Learned estimates of DFT results for possibly hypothetical materials (not calculations).

At the ML-r²SCAN+rVV10 level, Ba3P2Se8 [P-3m1] shows a total (electronic + ionic) dielectric constant of 12.2. At the ML-r²SCAN level, an isolated Ni impurity in copper [P63/mmc] shows an E_sol relative to the pure solute element of 0.13 eV. At the ML-r²SCAN level, SrSn2O3 [Pcca] shows an electron effective mass of 0.77 m_0. According to ML-r²SCAN+rVV10, bismuth(III) iodide [R-3] (at 300 K) has a lattice thermal conductivity without isotope scattering of 0.54 W/mK. According to ML-r²SCAN, KCaAs [P4/nmm] has a total (electronic + ionic) dielectric constant of 11.5. According to ML-r²SCAN+rVV10, amorphous Sb38Sn33In29 oxide (remark: a learned potential made the glass) has a ρ of 6.44 g/cm3. At the ML model of a dielectric-dependent hybrid + spin-orbit coupling level, the β-(Al0.75Ga0.25)2O3/β-AlIn0.5Ga0.5O3 heterojunction on β-Al1.5In0.25Ga0.25O3(010) (remark: this method failed a lab check) shows a conduction band step from β-Al1.5Ga0.5O3 to β-AlIn0.5Ga0.5O3 of -1.57 eV. At the ML-r²SCAN+rVV10 level, a cubic LiBr(110)/tetragonal BaO2(001) stack (remark: this method failed a lab check) shows a work of separation (WoS) of 0.40 J/m2. At the ML-HSE level, Pd replacing Sr in SrScO(DyO3) [Ccc2] (remark: further charges may be stable; 4f levels left out) shows a (+1/0) level relative to the valence band maximum of 1.47 eV. At the ML-r²SCAN level, amorphous Ta74Te19Hf7 oxide (remark: a learned potential made the glass) shows a static relative permittivity of 19.2. At the ML-r²SCAN level, the amorphous Al2O3/RuZr interface (remark: a learned potential made the glass) shows an unrelaxed work of separation of 2.93 J/m2. According to ML-RPBE, the (110) surface of YPd2Rh [Fm-3m] has an E_ad of N using RPBE of -0.31 eV.